CdF₂ (111) with a TiAl₃ (101) overlayer
functional: ML-r²SCAN+rVV10
remark: this method failed a lab check
interfacial work of separation: 1.63 J m-2

InGaP₂ (001) [zincblende (100)] with an AgCl (100) overlayer
functional: ML-r²SCAN+rVV10
remark: this method failed a lab check
interfacial work of separation: 1.05 J m-2

Cu₂SnTe₃ (010) with a Ga₂AsP (100) [zincblende (110)] overlayer
functional: ML-r²SCAN+rVV10
remark: this method failed a lab check
interfacial work of separation: 0.75 J m-2

Bi₄Si₃O₁₂ (110) with a SrMg (110) overlayer
functional: ML-r²SCAN+rVV10
remark: this method failed a lab check
interfacial work of separation: 2.63 J m-2

LaS (100) with a PtSi (011) overlayer
functional: ML-r²SCAN+rVV10
remark: this method failed a lab check
interfacial work of separation: 1.79 J m-2

Pm-3m Sr3BiN(110) on P63/mmc Ti2InN(10-10)
functional: ML-r²SCAN+rVV10
remark: this method failed a lab check
interfacial work of separation: 0.77 J m-2

P4/mmm Ba2Nb5O9(001) on I4/mcm V5Si3(101)
functional: ML-r²SCAN+rVV10
remark: this method failed a lab check
interfacial work of separation: 2.32 J m-2

P4/nmm SnO(001) on Fdd2 PtF4(010)
functional: ML-r²SCAN+rVV10
remark: this method failed a lab check
interfacial work of separation: 2.17 J m-2

cubic CdS (110) with a BaSrTi₂O₆ (100) [perovskite (110)] overlayer
functional: ML-r²SCAN+rVV10
remark: this method failed a lab check
interfacial work of separation: 0.94 J m-2

Pm-3m HoHg(111) on P63/mmc Ti(0001)
functional: ML-r²SCAN+rVV10
remark: this method failed a lab check
interfacial work of separation: 2.88 J m-2

P63/mmc Be(10-10) on Pm-3m BaNbO3(100)
functional: ML-r²SCAN+rVV10
remark: this method failed a lab check
interfacial work of separation: 1.96 J m-2

Ir₃Si₄ (100) with a Hf₂N₂S (0001) overlayer
functional: ML-r²SCAN+rVV10
remark: this method failed a lab check
interfacial work of separation: 2.06 J m-2

Lu₂Si₂O₇ (110) with a NiSb₂ (010) overlayer
functional: ML-r²SCAN+rVV10
remark: this method failed a lab check
interfacial work of separation: 0.42 J m-2

Hg₃S₂Cl₂ (100) with a PdCoO₂ (0001) overlayer
functional: ML-r²SCAN+rVV10
remark: this method failed a lab check
interfacial work of separation: 2.50 J m-2

InP (110) with a hexagonal Si₃N₄ (0001) overlayer
functional: ML-r²SCAN+rVV10
remark: this method failed a lab check
interfacial work of separation: 1.58 J m-2

Pmmn CuTe(001) on I-4 ZnGa2S4(100)
functional: ML-r²SCAN+rVV10
remark: this method failed a lab check
interfacial work of separation: 0.15 J m-2